# Approximate values from a learned model for real and hypothetical materials

YRh6Zn3P (yttrium rhodium zinc phosphide) (P-6m2, hexagonal) was studied in ML-r2SCAN, where its resistivity times mean free path along worst axis equals 17.9 ×10⁻¹⁶ Ω m².
Within ML-r2SCAN, the Sc-Ni-Zn compound Sc3Ni2Zn (P4/mmm, tetragonal) is found to have a resistivity times mean free path along worst axis of 12.0 ×10⁻¹⁶ Ω m².
Ba8Ca2Ag7B4As9 (R3m, rhombohedral) was studied in ML-r2SCAN, where its resistivity times mean free path along worst axis equals 302 ×10⁻¹⁶ Ω m².
the Sc-Zn-Ga-Sn compound ScZnGaSn (Pmmm, orthorhombic) was studied in ML-r2SCAN, where its resistivity times mean free path along worst axis equals 11.6 ×10⁻¹⁶ Ω m².
Within ML-r2SCAN, Al2HfS4 (aluminum hafnium sulfide) (P-3m1, trigonal) is found to have a resistivity times mean free path along worst axis of 349 ×10⁻¹⁶ Ω m².
the Fe-Ni-Pd-Ga compound FeNiPd4Ga2 (P4/mmm, tetragonal) was studied in ML-r2SCAN, where its resistivity times mean free path along worst axis equals 18.6 ×10⁻¹⁶ Ω m².
Within ML-r2SCAN, Zr2RhCa (Pmc21) is found to have a resistivity times mean free path along worst axis of 38.1 ×10⁻¹⁶ Ω m².
Within ML-r2SCAN, Sc5Sr3N (scandium strontium nitride) (P6_3/mcm, hexagonal) is found to have a resistivity times mean free path along worst axis of 62 ×10⁻¹⁶ Ω m².
the Nd-Cu-Bi compound NdCuBi2 (P4/nmm, tetragonal) was studied in ML-r2SCAN, where its resistivity times mean free path along worst axis equals 54 ×10⁻¹⁶ Ω m².
Within ML-r2SCAN, the Cu-Ag-Pd-Pt compound Cu5Ag5Pd7Pt (P-3, trigonal) is found to have a resistivity times mean free path along worst axis of 16.8 ×10⁻¹⁶ Ω m².
the Ho-Zn-Au compound Ho2ZnAu6 (R3m, rhombohedral) was studied in ML-r2SCAN, where its resistivity times mean free path along worst axis equals 19.5 ×10⁻¹⁶ Ω m².
Y8CP3S3 (R-3m, rhombohedral) was studied in ML-r2SCAN, where its resistivity times mean free path along worst axis equals 27.5 ×10⁻¹⁶ Ω m².
the Ca-Y-Rh compound Ca2Y3Rh2 (C2/m, monoclinic) was studied in ML-r2SCAN, where its resistivity times mean free path along worst axis equals 35.4 ×10⁻¹⁶ Ω m².
Within ML-r2SCAN, HfRh3Pt2 (P-3m1) is found to have a resistivity times mean free path along worst axis of 15.9 ×10⁻¹⁶ Ω m².
Within ML-r2SCAN, the La-Ni-In compound LaNiIn4 (Cmcm, orthorhombic) is found to have a resistivity times mean free path along worst axis of 30.1 ×10⁻¹⁶ Ω m².
the Ni-Rh-Pt compound Ni5Rh6Pt (Cmmm, orthorhombic) was studied in ML-r2SCAN, where its resistivity times mean free path along worst axis equals 8.4 ×10⁻¹⁶ Ω m².